Values estimated by a neural network for real and hypothetical materials (not calculations):

Within ML-r2SCAN, GeSb4Al3 (I4/mmm, tetragonal) is found to have an unscreened plasma frequency of 4.97 eV.
FeRuRhGe (F-43m, cubic) was studied in ML-r2SCAN, where its unscreened plasma frequency equals 4.15 eV.
Within ML-r2SCAN, LaLuNb7S4 (P42/mmc, tetragonal) is found to have an unscreened plasma frequency of 3.19 eV.
Sc2RuIrGa4 (Amm2, orthorhombic) was studied in ML-r2SCAN, where its unscreened plasma frequency equals 4.21 eV.
Within ML-r²SCAN+rVV10, CaNi2Bi2 (C222) is found to have an unscreened plasma frequency of 3.87 eV.
Within ML-r2SCAN, Ca5Zn (C2/m, monoclinic) is found to have an unscreened plasma frequency of 3.59 eV.
Within ML-r2SCAN, Fe8In7 (Fm-3m, cubic) is found to have a r2SCAN plasma frequency of 3.80 eV.
Sc12InGa5GePt5 (P4/mmm) was studied in ML-r2SCAN, where its unscreened plasma frequency equals 3.36 eV.
Within ML-r2SCAN, ScMgIr4Ga2 (P4/mmm, tetragonal) is found to have an unscreened plasma frequency of 4.94 eV.
Within ML-r2SCAN, Ra2PtScAu6 (Fm-3m) is found to have an unscreened plasma frequency of 3.98 eV.
Within ML-r2SCAN, Ho4ZnGa6Ge5B (Cm) is found to have an unscreened plasma frequency of 3.82 eV.
Within ML-r2SCAN, LiCu5AgBe3 (P4mm, tetragonal) is found to have an unscreened plasma frequency of 7.24 eV.
Ga2SiO3 (P21, monoclinic) was studied in ML-r2SCAN, where its unscreened plasma frequency equals 2.42 eV.
BaRhZn4 (Pmma, orthorhombic) was studied in ML-r2SCAN, where its unscreened plasma frequency equals 3.84 eV.
Y3CoIn (R-3c, rhombohedral) was studied in ML-r2SCAN, where its unscreened plasma frequency equals 2.19 eV.
Ti5Cr18In6W2 (P-31m, trigonal) was studied in ML-r2SCAN, where its unscreened plasma frequency equals 1.67 eV.
RuIr2Ni (P4/mmm) was studied in ML-r2SCAN, where its unscreened plasma frequency equals 6.95 eV.
Within ML-r2SCAN, Ti4VC4 (I4/m, tetragonal) is found to have an unscreened plasma frequency of 3.10 eV.
Rh2CuZn8 (Immm, orthorhombic) was studied in ML-r2SCAN, where its unscreened plasma frequency equals 5.32 eV.
Within ML-r2SCAN, BaAl6 (Pnma) is found to have an unscreened plasma frequency of 3.61 eV.
Sr2AuAl6Ge4 (I41/a, tetragonal) was studied in ML-r2SCAN, where its unscreened plasma frequency equals 2.99 eV.
CaAcTl2 (Fm-3m, cubic) was studied in ML-r2SCAN, where its unscreened plasma frequency equals 5.04 eV.
Within ML-r2SCAN, parkerite-type Pd3Bi2Se2 is found to have an unscreened plasma frequency of 3.53 eV.
Sr2Pt5In3 (Ibam, orthorhombic) was studied in ML-r2SCAN, where its unscreened plasma frequency equals 3.13 eV.